Machine-learning estimates, not calculations

Task: estimate the ML-predicted r²SCAN+rVV10 result for Pb(001) on TaN-ended Ta2N(10−11) (ε-Fe2N structure) (remark: this method has passed no lab check, and failed one on pairs that react).
Answer: work of separation (WoS) 1.53 J/m²

Task: estimate the ML-predicted r²SCAN+rVV10 result for the ZnSiAs2(110)/Zn2V2O7(021) interface.
Answer: work of interfacial separation 0.88 J/m²

Task: estimate the ML-predicted r²SCAN+rVV10 result for the TaSi2(10-10)/NaLuS2(0001) interface (remark: this method failed a lab check: work of separation).
Answer: work of interfacial separation 1.13 J/m²

Task: estimate the ML-predicted r²SCAN+rVV10 result for Fd-3m TiW(100) [bcc (100)] on Fm-3m DyH2(111).
Answer: work of interfacial separation 2.29 J/m²

Task: estimate the ML-predicted r²SCAN+rVV10 result for the Ta(100)/TiO2(101) (P4_2/mnm) interface (remark: this method failed a lab check: work of separation).
Answer: work of interfacial separation 2.94 J/m²

Task: estimate the ML-predicted r²SCAN+rVV10 result for the CuAu3(100)/Hf5Ge3(0001) interface.
Answer: work of interfacial separation 3.96 J/m²

Q: What does ML-predicted r²SCAN+rVV10 give for the AgGaTe2(110)/CdSnAs2(110) interface?
A: The work of interfacial separation is 1.05 J/m².

Task: estimate the ML-predicted r²SCAN+rVV10 result for P63/mmc Ti2InN(10-10) on P63/mmc Re(0001).
Answer: work of interfacial separation 2.42 J/m²

Task: estimate the ML-predicted r²SCAN+rVV10 result for the Al(100)/Ti5Si3(10-10) interface.
Answer: work of interfacial separation 3.49 J/m²

Task: estimate the ML-predicted r²SCAN+rVV10 result for Pm-3m VIr3(100) on C2/m Pt3Si(10-1).
Answer: work of interfacial separation 4.75 J/m²

Q: What does ML-predicted r²SCAN+rVV10 give for the Co2FeAl(110)/K2Te(110) interface (remark: this method failed a lab check: work of separation)?
A: The work of interfacial separation is 0.91 J/m².

Task: estimate the ML-predicted r²SCAN+rVV10 result for the InF3(0001)/Si2N2O(010) interface.
Answer: work of interfacial separation 1.76 J/m²

Q: What does ML-predicted r²SCAN+rVV10 give for the Y2BiO2(101)/Si2N2O(110) interface (remark: this method failed a lab check: work of separation)?
A: The work of interfacial separation is 1.67 J/m².

Task: estimate the ML-predicted r²SCAN+rVV10 result for the HfB12(110)/TiW(110) [bcc (110)] interface.
Answer: work of interfacial separation 5.93 J/m²

Task: estimate the ML-predicted r²SCAN+rVV10 result for Cmcm Y3Ge4(001) on P-6m2 InSe(0001) (remark: this method failed a lab check: work of separation).
Answer: work of interfacial separation 0.72 J/m²

Task: estimate the ML-predicted r²SCAN+rVV10 result for the Nb(110)/BiPO4(10-10) interface (remark: this method failed a lab check: work of separation).
Answer: work of interfacial separation 2.15 J/m²